A fitted model's guesses for real and hypothetical materials (not first-principles results):

Formula & Symmetry & Functional & Remark & Predicted band gap [eV] \\
\hline
MgCoSbO6 & P312 & ML-HSE06 & - & 1.66 \\
monoclinic Ti$_{10}$H$_{22}$N$_{2}$O & C2/c, No. 15 & ML-HSE06 & - & 0.05 \\
tetragonal CuInI$_{2}$ & I4/mcm, No. 140 & ML-G0W0 with spin-orbit coupling & - & 1.42 \\
orthorhombic AlPSe$_{2}$S$_{2}$ & P222, No. 16 & ML-HSE06+D3 & - & 2.79 \\
Y6V12TeO7 & P-1 & ML-HSE06 & - & 0.00 \\
triclinic Fe$_{4}$GeTe$_{3}$Cl$_{28}$ & P1, No. 1 & ML-HSE06 & - & 3.03 \\
CaNiO2 & P4/mmm & ML-GW (G0W0@HSE06) & - & 3.79 \\
Cu2PrO4 & C2/c & ML-GW (G0W0@r2SCAN) & 4f levels left out & 1.07 \\
monoclinic Li$_{2}$Ag$_{2}$MgCl$_{6}$ & Cc, No. 9 & ML-HSE06 & - & 4.38 \\
Hf3SiTe8 & Amm2 & ML-HSE06 & - & 0.08 \\
zircon-type gadolinium arsenate & - & ML-HSE06 & - & 6.15 \\
CaCu4S3 & Cmcm & ML-HSE06 & - & 0.91 \\
monoclinic La$_{2}$MgN$_{3}$ & C2/c, No. 15 & ML-HSE06 & - & 0.75 \\
orthorhombic MgCd$_{2}$Te$_{3}$ & Cmc2$_{1}$, No. 36 & ML-HSE06 & - & 2.20 \\
orthorhombic Ba$_{2}$TaAs$_{3}$ & Cmce, No. 64 & ML-HSE06 & - & 0.59 \\
rhombohedral phosphorus pentoxide & R3, No. 146 & an ML model of an optimally tuned hybrid & - & 10.09 \\
orthorhombic Rb$_{2}$Na$_{3}$P$_{3}$Pd$_{3}$S$_{15}$ & Pnma, No. 62 & ML-HSE06 & - & 2.58 \\
orthorhombic Rb$_{2}$PtBr$_{3}$Cl & Amm2, No. 38 & ML-HSE06 & - & 2.99 \\
K10Ni5Te3S2O25 & C2/c & ML-HSE06 & - & 3.94 \\
monoclinic La$_{6}$Ge$_{3}$OSe$_{2}$ & C2/m, No. 12 & ML-HSE06 & - & 0.00 \\
Be3H2F4 & C2 & ML-GW (G0W0@r2SCAN) & - & 10.78 \\
orthorhombic ZnAlSbTe & P222$_{1}$, No. 17 & ML-HSE06 & - & 2.01 \\
cubic K$_{2}$AgRhF$_{6}$ & Fm$\bar{3}$m, No. 225 & ML-evGW0 & - & 5.12 \\
rhombohedral ZnAlSbS & R3m, No. 160 & ML-DD-RSH-CAM with spin-orbit coupling & - & 0.87 \\